# Learned estimates of DFT results (not first-principles results)

ML-r²SCAN+rVV10, without spin-orbit coupling, averaged at 300 K, over all directions gives rhombohedral CsHf2KSe5 (R-3m, rhombohedral) a mean hole mass of 0.6 mₑ.
ML-r2SCAN gives monoclinic AsCaIO2 (P21/m, monoclinic) a hole mass of 1.1 m_e.
ML-r2SCAN predicts that rhombohedral Cr2F6GaTl (R-3, rhombohedral) has a hole mass of 16 m_e.
ML-r2SCAN gives trigonal F6GaLiSr (P-31c, trigonal) a hole mass of 22 m_e.
ML-r²SCAN+rVV10 predicts that orthorhombic C11H12F2O4 (Fmm2, orthorhombic) has a hole mass of 8 m_e.
ML-r²SCAN+rVV10 gives orthorhombic BaCoS4Si (Fdd2, orthorhombic) a hole mass of 9 m_e.
ML-r2SCAN predicts that SmLu3Te6 (P21/m) has a hole mass of 0.4 m_e.
ML-r²SCAN+rVV10 predicts that Sr2LaPaAs4 (P2/m) has a hole mass of 0.6 m_e.
ML-r2SCAN predicts that cubic AlF6Sc (Fm-3m, cubic) has a hole mass of 4 m_e.
ML-r2SCAN predicts that orthorhombic AgIn5Se8 (P2221, orthorhombic) has a hole mass of 1.3 m_e.
ML-r²SCAN+rVV10 predicts that triclinic C22H24Ta6O12Zn2 (P-1, triclinic) has a hole mass of 9 m_e.
ML-r²SCAN+rVV10 gives triclinic Ba10H8P6Pd5 (P-1, triclinic) a hole mass of 1.4 m_e.
ML-r²SCAN+rVV10 predicts that monoclinic Ba2InSbSe4 (P2/m, monoclinic) has a hole mass of 0.7 m_e.
ML-r²SCAN+rVV10 gives triclinic C5H7CaCl2N3O3 (P-1, triclinic) a hole mass of 9 m_e.
ML-r2SCAN predicts that orthorhombic BeCd3O4 (Pmn21, orthorhombic) has a hole mass of 1.8 m_e.
ML-r2SCAN predicts that RbSbY2O6 (Pmn21) has a hole mass of 6 m_e.
ML-r²SCAN+U predicts that monoclinic Ac2Ba4Co4O15Sr2 (Cc, monoclinic) has a hole mass of 18 m_e.
ML-r²SCAN+rVV10 predicts that monoclinic Br8CsCuFe2 (C2/m, monoclinic) has a hole mass of 8 m_e.
ML-r²SCAN+rVV10, without spin-orbit coupling, averaged at 300 K, over all directions predicts that orthorhombic LuO3Pr (Pnma, orthorhombic) has a mean hole mass of 1.9 mₑ.
ML-r2SCAN predicts that monoclinic B2F10GdH (P21/m, monoclinic) has a hole mass of 14 m_e.
ML-r2SCAN gives orthorhombic AlGaMg2O5 (Cmc21, orthorhombic) a hole mass of 3.2 m_e.
ML-r²SCAN+rVV10 gives monoclinic AcCsS4Si (P21/m, monoclinic) a hole mass of 1.2 m_e.
ML-r2SCAN predicts that monoclinic Ag2MgO6Pt2 (C2/m, monoclinic) has a hole mass of 2.1 m_e.
ML-HSE06 with spin-orbit coupling where it matters, averaged at 300 K, over all directions predicts that tetragonal CdLi2SiTe4 (I-42m, tetragonal) has a mean hole mass in HSE06 of 0.6 mₑ.
ML-r2SCAN predicts that monoclinic K3NdP2S8 (P21/m, monoclinic) has a hole mass of 1.6 m_e.
ML-r²SCAN+rVV10 gives RaBe(AsO4)F (Cc) a hole mass of 7 m_e.
ML-r²SCAN+U predicts that orthorhombic AlCsF6Ni (Imma, orthorhombic) has a hole mass of 10 m_e.
ML-r2SCAN predicts that monoclinic F7LaTi (P21, monoclinic) has a hole mass of 20 m_e.
ML-r2SCAN predicts that cubic CaCu3O12Zr4 (Im-3, cubic) has a hole mass of 5 m_e.
ML-r²SCAN+rVV10 predicts that monoclinic C18H10Cl2O2 (P21/c, monoclinic) has a hole mass of 6 m_e.
ML-HSE06 with spin-orbit coupling where it matters, averaged at 300 K, over all directions predicts that ZnIn4P4Se (R3m) has a mean hole mass in HSE06 of 0.5 mₑ.
ML-r²SCAN+U predicts that rhombohedral BaBi3In3O12Ti (R3, rhombohedral) has a hole mass of 6 m_e.